Estimated by a model fitted to DFT

Calculations on Pa-3 PdAs2(100) on Fdd2 Sr3As4(110) with ML-r²SCAN+rVV10 (remark: this method failed a lab check: work of separation) yield a work of separation of 1.17 J/m². With ML-r²SCAN+rVV10, we obtain for a monoclinic Ir4Si5(001)/cubic SnF3(100) junction (remark: this method failed a lab check: work of separation) a work of separation of 0.93 J/m². With ML-r²SCAN+rVV10, we obtain for Pmc21 AlGaN2(010) [wurtzite (10-10)] on I41/amd TbVO4(110) a work of separation of 1.21 J/m². Calculations on an orthorhombic V2MoO8(010)/rhombohedral RbHoS2(0001) junction with ML-r²SCAN+rVV10 yield a work of separation of 0.49 J/m². Calculations on Im-3m Nb(110) on Pna21 MgGeN2(010) with ML-r²SCAN+rVV10 (remark: this method failed a lab check: work of separation) yield a work of separation of 2.9 J/m². With ML-r²SCAN+rVV10, we obtain for a hexagonal CrSi2(10-10)/cubic NaBr(100) junction a work of separation of 0.72 J/m². Calculations on a tetragonal MgF2(100)/rhombohedral NiBr2(0001) junction with ML-r²SCAN+rVV10 yield a work of separation of 0.21 J/m². With ML-r²SCAN+rVV10, we obtain for a cubic AlAs(111)B/rhombohedral MgAl2Se4(0001) junction a work of separation of 0.4 J/m². With ML-r²SCAN+rVV10, we obtain for an orthorhombic BiF3(101)/orthorhombic V2MoO8(010) junction a work of separation of 0.54 J/m². With ML-r²SCAN+rVV10, we obtain for a fcc Pt(111)/orthorhombic TlF(100) junction (remark: this method failed a lab check: work of separation) a work of separation of 1.04 J/m². Calculations on a triclinic HfZrO4(001) [baddeleyite (001)]/cubic BaF2(111) junction with ML-r²SCAN+rVV10 yield a work of separation of 1.45 J/m². Calculations on a delafossite PtCoO2(01-12)/rhombohedral Ba2BiSbO6(11-20) junction with ML-r²SCAN+rVV10 (remark: this method failed a lab check: work of separation) yield a work of separation of 1.2 J/m². With ML-r²SCAN+rVV10, we obtain for a tetragonal Ta2B(001)/hexagonal NbSi2(0001) junction a work of separation of 4.55 J/m². With ML-r²SCAN+rVV10, we obtain for Ce(001)/SrHfO3(001) (remark: this method failed a lab check: a work of adhesion's change between two substrates) a work of separation of 1.8 J/m². With ML-r²SCAN+rVV10, we obtain for a bcc Li(110)/cubic Ni3Ge(111) junction a work of separation of 2.19 J/m². Calculations on a tetragonal FePt(101)/monoclinic NbAs2(20-1) junction with ML-r²SCAN+rVV10 yield a work of separation of 2.77 J/m². With ML-r²SCAN+rVV10, we obtain for a trigonal Sb2Te(0001)/tetragonal Ta2Ni(110) junction a work of separation of 2.88 J/m². Calculations on Fm-3m Cu(100) on P6/mmm LaCu2(10-10) with ML-r²SCAN+rVV10 yield a work of separation of 2.93 J/m². With ML-r²SCAN+rVV10, we obtain for Im-3m Nb(110) on I-42d ZnGeAs2(101) (remark: this method failed a lab check: work of separation) a work of separation of 2.64 J/m². Calculations on C2/m Ga4GeO8(001) on P42/mnm MgH2(110) with ML-r²SCAN+rVV10 yield a work of separation of 2.05 J/m². With ML-r²SCAN+rVV10, we obtain for Pm-3m BaSnO3(100) on Pm-3m CsPbF3(100) a work of separation of 1.32 J/m². Calculations on P63/mmc AuSn(0001) on Cmcm Zr3AlN(001) with ML-r²SCAN+rVV10 yield a work of separation of 2.99 J/m². Calculations on Pm-3m Ti3AlC(110) on R-3m KLaTe2(01-12) with ML-r²SCAN+rVV10 (remark: this method failed a lab check: work of separation) yield a work of separation of 1.47 J/m². With ML-r²SCAN+rVV10, we obtain for a cubic Mo3Ge(100)/cubic LaCd(100) junction a work of separation of 2.97 J/m².